Rh₀.₇₅Fe₀.₂₅ is described by an ML-estimated work function of 5.11 electron volts.